Estimates, from a fitted model

# ML-estimated melting temperature [kelvins]; ML-estimated room-temperature thermal conductivity [W/(m K)]; ML-estimated volume per atom [Å³]; ML-estimated polycrystalline shear modulus [GPa]; ML-estimated formation enthalpy [eV/atom]
K₃PrF₆, 1280, 1.57, 18.85, 16, -3.5
KHf₂N₃, 2289, 9.9, 14.72, 79, -1.6
Cs₃GdI₆ (space group Fm3̄m), 931, 0.56, 52.1, 5.2, -1.7
Cs₃GdBr₆, 1006, 0.59, 42.6, 6.3, -2.2
SnH₄(NaF)₂, 486, 1.69, 13.77, 11, -1.1
SnAuBr₃I₄, 468, 0.472, 36.6, 6.3, -0.37
MnSnP₃F₁₅, 433, 0.94, 15.59, 8, -2.6
Cs₅Al₈, 830, 3.89, 33.7, 12, -0.10